Estimates for ideal, clean interfaces

* Pm-3m VRh3(100) on P6/mmm ThIr5(0001): ML-r²SCAN+rVV10 work of separation 5.7 J/m²